At the ML-r2SCAN with HSE06 band edges level, Ir on the Ga site in Ga2S3 (space group Imm2, orthorhombic) (remark: further charges may be stable) shows a transition level above valence band (0/-1) of 1.32 eV.